Surrogate-model predictions

Compound & Functional & Remark & Work of separation [J m-2] \\
\hline
P63/m Ti3Se4(10-10) on F-43m GaSb(110) & ML-estimated r2SCAN+rVV10 & this method failed a lab check: work of separation & 0.86 \\
tetragonal NbAs(001)/tetragonal Hf₃Te₂(001) interface & ML-estimated r2SCAN+rVV10 & - & 1.75 \\
orthorhombic ZrGe₂(010)/hexagonal Nb₃Te₄(101̄0) interface & ML-estimated r2SCAN+rVV10 & - & 1.94 \\
Fd-3m LaNi2(100) on Pnma Ru2Si(010) & ML-estimated r2SCAN+rVV10 & - & 3.56 \\
hexagonal SrPd₅(101̄0)/cubic FeNi₃(100) interface & ML-estimated r2SCAN+rVV10 & - & 3.69 \\
TaN(101̄0) [P6̄m2]/cubic BaSe(100) interface & ML-estimated r2SCAN+rVV10 & this method failed a lab check: work of separation & 0.67 \\
cubic LaPt₂(110)/rhombohedral PrAlO₃(112̄0) interface & ML-estimated r2SCAN+rVV10 & this method failed a lab check: work of separation & 2.12 \\
bcc V(111)/rhombohedral Al₂O₃(0001) interface & ML-estimated r2SCAN+rVV10 & this method failed a lab check: work of separation & 2.44 \\
I4/mmm TiH2(101) on Fm-3m NbC(100) & ML-estimated r2SCAN+rVV10 & - & 2.04 \\
cubic Cu₃Au(111)/cubic MgPd(100) interface & ML-estimated r2SCAN+rVV10 & - & 2.91 \\
Pnma MoGe2(001) on Fm-3m ZrO2(111) & ML-estimated r2SCAN+rVV10 & this method failed a lab check: work of separation & 1.71 \\
I41/amd Sn(101) on R-3m RbErS2(0001) & ML-estimated r2SCAN+rVV10 & this method failed a lab check: work of separation & 0.29 \\
cubic TiN(100)/trigonal Ag₂F(011̄1) interface & ML-estimated r2SCAN+rVV10 & - & 2.02 \\
Cmcm TiSi2(021) on Fm-3m Rb2S(110) & ML-estimated r2SCAN+rVV10 & this method failed a lab check: work of separation & 0.75 \\
tetragonal ThOTe(001)/hexagonal MoSe₂(0001) interface & ML-estimated r2SCAN+rVV10 & - & 0.29 \\
anti-Ruddlesden-Popper Ca₄P₂O(001)/α-CdP₂(010) interface & ML-estimated r2SCAN+rVV10 & - & 0.86 \\
ε-GaSe(0001)/tetragonal Cs₂HgO₂(101) interface & ML-estimated r2SCAN+rVV10 & - & 0.16 \\
orthorhombic CaAg(010)/hexagonal WN(0001) interface & ML-estimated r2SCAN+rVV10 & - & 3.67 \\
trigonal SiTe₂(0001)/hexagonal Pd₂Si(0001) interface & ML-estimated r2SCAN+rVV10 & - & 1.36 \\
P63/mcm Sc5Ge3(10-10) on I4/mmm BaO2(001) & ML-estimated r2SCAN+rVV10 & this method failed a lab check: work of separation & 5.77 \\
Cr(110) on HfSi2(101) (C49 structure) & ML-estimated r2SCAN+rVV10 & this method has passed no lab check, and failed one on pairs that react & 3.61 \\
hexagonal MoC(101̄0)/orthorhombic W₂C(101) interface & ML-estimated r2SCAN+rVV10 & - & 5.25 \\
P63/mcm Sc5Si3(10-10) on Cmcm YSi(001) & ML-estimated r2SCAN+rVV10 & - & 2.13 \\
cubic Cu₃NbSe₄(110)/rutile CoF₂(100) interface & ML-estimated r2SCAN+rVV10 & - & 0.59 \\
rhombohedral NaInSe₂(101̄4)/hexagonal SrP(101̄0) interface & ML-estimated r2SCAN+rVV10 & - & 1.01 \\
cubic PtSn₂(111)/cubic HfRu(111) interface & ML-estimated r2SCAN+rVV10 & - & 3.78 \\
R-3m Y2C(10-14) on Pm-3m HoTl(100) & ML-estimated r2SCAN+rVV10 & - & 2.23 \\
rhombohedral KTbS₂(101̄4)/hexagonal MoSe₂(0001) interface & ML-estimated r2SCAN+rVV10 & - & 0.29 \\
half-Heusler ZrCoBi(100)/cubic Si(100) interface & ML-estimated r2SCAN+rVV10 & - & 2.45 \\
Ag(111) on NaCl(001) (rock salt structure) & ML-estimated r2SCAN+rVV10 & this method failed a lab check: a work of adhesion's change between two substrates & 0.38 \\
hexagonal Cr₂AlC(101̄0)/Mn5Si3-type Y₅Si₃(101̄0) interface & ML-estimated r2SCAN+rVV10 & - & 2.2 \\
I-42d CuInSe2(110) on Pna21 BiInO3(100) & ML-estimated r2SCAN+rVV10 & - & 0.95 \\